Properties predicted by machine learning for possibly hypothetical materials (not simulated directly):

- La6Zr3NbSn6 [P312]: ML-r²SCAN formation energy -0.7 eV per atom
- La4SiAsS2 [P2/m, no. 10]: ML-r2SCAN+rVV10 formation energy -1.9 eV per atom
- La4Co2V [Cmmm]: ML-r²SCAN formation energy 0.1 eV per atom
- BaYTlGaRh2 [P-1, no. 2]: ML-r2SCAN+rVV10 formation energy -0.6 eV per atom